# Learned estimates of DFT results for materials that may not exist

Ta3C2 in Cmcm, orthorhombic / ML-DFT (r2SCAN) / Drude plasma energy ħΩ_p: 4.3 eV